Estimated by a model fitted to DFT

crystal & case & functional & binding energy (positive if they attract) (between neutral defects) [eV] \\
\hline
Si-I & As-on-Si substitution immediately neighbouring B on the Si sublattice & estimated HSE06 & 1.51 \\